Rough figures, taken from calculations and perturbed at random

{"formula": "baddeleyite-type HfO2", "case": "tantalum-sulfur pair (Ta_Hf–S_O)", "xc": "approximate HSE06", "remark": "a level of S_O–Ta_Hf may be missing", "binding energy for S_O[0] + Ta_Hf[0] -> (S_O–Ta_Hf)[0] (> 0 is attractive) [eV]": 0.53}